Machine-learning estimates, not calculations

{"compound": "YPtSb(110) on GdGaO3(001)", "method": "ML-predicted r2SCAN+rVV10", "work per unit area to separate the interface into two free surfaces [J m⁻²]": 1.48}
{"compound": "CaO2(001) on Na2PtO2(001)", "method": "ML-predicted r2SCAN+rVV10", "work per unit area to separate the interface into two free surfaces [J m⁻²]": 0.88}